ML-r2SCAN meta-GGA gives HfZr3Al2 in Pnma a ħω_p of 2.2 eV.

ML-r2SCAN meta-GGA gives AuCo4ZnTl2Nb in F-43m, no. 216 a ħω_p of 2.6 eV.

ML-r2SCAN meta-GGA gives ZrCdIrZn in F-43m a ħω_p of 4.5 eV.

ML-r2SCAN meta-GGA gives Au5La2Sb3 in Ibam, no. 72 a ħω_p of 2.6 eV.